Estimated by a model fitted to DFT

Calculations on the F_O-Cu_i pair in polar orthorhombic HfO2 with estimated HSE06 (remark: shallow levels aren't counted) yield a transition level above valence band (-2/-4) of 5.84 eV.
Calculations on the Cd_Ga-Zr_Ga complex in wurtzite GaN with ML-HSE06 (remark: shallow levels aren't counted) yield a thermodynamic charge transition level (+1/0) from the valence band of 0.07 eV.